# Properties predicted by machine learning for materials that may not exist (not first-principles results)

[ML-r2SCAN+rVV10] Cu4O4TeS (P4/mmm): formation energy from the elements = -0.63 eV per atom
[ML-r2SCAN with HSE06's shift] a-SiWOxNy (Si:W = 90:10, O:N = 76:24) (remark: a learned potential made the glass; this method failed a lab check): estimated Tauc optical gap = 4.19 eV
[ML-r2SCAN and r2SCAN+rVV10] C14H11ClF3N (P-1): high-frequency dielectric constant = 2.77
[ML-HSE06+SOC] ZnO/In0.1875Al0.25Ga0.5625N on In0.1875Al0.8125N(0001) (remark: this method failed a lab check): valence-band offset (ZnO minus In0.1875Al0.25Ga0.5625N) = 0.07 eV
[ML-r2SCAN+rVV10] radium gold bromide Ra4Au2Br (R-3m), (0001)-oriented surface: vacuum work function = 2.70 eV
[ML-DFT-PBEsol] intermetallic RuCuGa2 (Cmme): intrinsic resistivity at 300 K = 24.7 uOhm cm
[an ML model of a dielectric-dependent hybrid+SOC] β-Al0.75In0.5Ga0.75O3/β-AlGaO3 heterojunction, coherently strained to (−201)-oriented β-Al1.25In0.25Ga0.5O3 (remark: this method failed a lab check): valence-band offset (β-Al0.75In0.5Ga0.75O3 minus β-AlGaO3) = 0.54 eV
[ML-DFT-HSE06] ZrSi14Te5O16 (P2): estimated band-gap energy = 1.66 eV